{"compound": "AlGaAs (Al content 25%)/InAlAs (In content 43.75%) heterojunction (substrate: In0.5625Ga0.4375As(110))", "method": "ML-HSE06 + SOC", "remark": "this method failed a lab check", "ΔE_v (Al0.25Ga0.75As relative to In0.4375Al0.5625As) [eV]": 0.29}
{"compound": "CaH2", "space_group": "Fm-3m", "method": "ML-r2SCAN meta-GGA", "modulus of elasticity in shear [GPa]": 35.0}
{"compound": "ZnCdSi2As4", "space_group": "I-4, no. 82", "method": "ML-r2SCAN meta-GGA", "isotopically pure average lattice thermal conductivity at 300 K (r2SCAN, BTE) [W/m-K]": 11.1}
{"compound": "non-crystalline Ge14As5Se47Te34", "method": "ML-HSE06 hybrid DFT", "remark": "a learned potential made the glass", "predicted bandgap without tail states [eV]": 1.76}
{"compound": "non-crystalline 49.1In2O3–23.3Ga2O3–27.6TeO2 (mol%)", "method": "ML-r2SCAN+rVV10", "remark": "a learned potential made the glass", "Young's modulus [GPa]": 96}
{"compound": "non-crystalline 57.6ZrO2–29.4SiO2–13Bi2O3 (mol%)", "method": "ML-r2SCAN meta-GGA", "remark": "a learned potential made the glass", "static relative permittivity ε_r": 17.6}
{"compound": "Nb3Ba/amorphous HfSiO4 stack", "method": "ML-r2SCAN meta-GGA", "remark": "a learned potential made the glass; this method failed a lab check", "EWF [eV]": 3.63}
{"compound": "tetragonal TaRu(110)/cubic ZrO2(111)", "method": "ML-r2SCAN+rVV10 with HSE06 band edges", "remark": "this method failed a lab check", "n-type SBH [eV]": 1.11}
{"compound": "PtNi4Sc2P3", "space_group": "P-4m2, no. 115", "method": "ML-r2SCAN meta-GGA", "ħω_p [eV]": 3.47}
{"compound": "non-crystalline 60.7B2O3–17.9La2O3–21.4ZrO2 (mol%)", "method": "ML-r2SCAN with HSE06's shift", "remark": "a learned potential made the glass; this method failed a lab check", "predicted optical band gap (Tauc) [eV]": 6.05}
{"compound": "GaFe2Rb3O6", "space_group": "P21, no. 4", "method": "ML-HSE06, on the structure from r2SCAN+U", "electronic dielectric constant": 3.18}
{"compound": "Hf2Se3", "space_group": "P21/m", "method": "ML-r2SCAN meta-GGA", "ΔH_f [eV/atom]": -1.45}
{"compound": "amorphous SiO2/HfO2 with an oxide layer of 75% Sr and 25% Cs", "method": "ML-r2SCAN meta-GGA", "remark": "a learned potential made the glass; this method failed a lab check; the HfO2 is largely crystalline", "Vth change [V]": -1.440}
{"compound": "crystalline Ti3Ir on amorphous Al2O3 with 4.5 O/nm² between them", "method": "ML-r2SCAN meta-GGA", "remark": "a learned potential made the glass; this method failed a lab check", "EWF [eV]": 3.95}
{"compound": "Be4Zn3MgSe8", "space_group": "Pmmm, no. 47", "method": "ML-r2SCAN meta-GGA", "ΔH_f [eV/atom]": -0.89}
{"compound": "La3Zr2Sn2Ge", "space_group": "Cmcm", "system": "(111) surface", "method": "ML-r2SCAN meta-GGA", "vacuum work function [eV]": 3.18}
{"compound": "hydrohalite (NaCl·2H2O)", "method": "ML-r2SCAN meta-GGA", "B_0 [GPa]": 20.1}
{"compound": "cubic SrTl(110)/tetragonal HgCdTe2(100) [zincblende (110)]", "method": "ML-r2SCAN+rVV10 with HSE06 band edges", "remark": "this method failed a lab check", "n-type SBH [eV]": -0.34}
{"compound": "Nb6Ta6Si10Te25O25", "space_group": "F222, no. 22", "method": "ML-HSE06 hybrid DFT", "predicted energy gap [eV]": 0.66}
{"compound": "elpasolite ErNaRb2F6", "method": "ML-r2SCAN meta-GGA", "hole effective mass [m0]": 7.9}
{"compound": "Ta2VSb3PbO16", "space_group": "I4mm", "method": "ML-r2SCAN meta-GGA", "modulus of elasticity in shear [GPa]": 97}
{"compound": "BiLi3O4", "space_group": "Cm, no. 8", "method": "ML-r2SCAN meta-GGA", "high-frequency dielectric constant ε_∞ (r2SCAN)": 3.72}
{"compound": "ReTi2KZn2O10", "space_group": "Pbcm, no. 57", "system": "(102) surface plane", "method": "ML-r2SCAN meta-GGA", "IP [eV]": 6.06}
{"compound": "MgSc7", "space_group": "I4mm, no. 107", "system": "(213) surface plane", "method": "ML-r2SCAN meta-GGA", "O adsorption energy (r2SCAN) [eV]": -3.88}